Estimates, from a fitted model

Columns: ML-estimated cell parameter c [Å]; ML-estimated Debye temperature θ_D [K]
Ce2Mn3Si7I9 (space group P-6): 8.0 169
CeGa3Au (space group #107): 10.6 259
AgScSi (space group P-62m): 3.86 421
Fe1.3Sb0.7O4 (space group P42/mnm): 7.2 609
Mn5Se12O12 (space group #191): 8.6 256
InIr5P (space group #123): 6.8 239
Cs3Ca3InAs4 (space group P63mc): 8.6 180
CaNd2ZnS5 (space group I4/mcm): 13.5 305